Estimates from a network trained on simulations for possibly hypothetical materials (not first-principles results)

Calculations on BiScMoO6 in P-31c with ML-r²SCAN yield a formation energy of -2.33 eV/atom.

Calculations on NiAsP in Pna21 with ML-r²SCAN yield a formation energy of -0.32 eV/atom.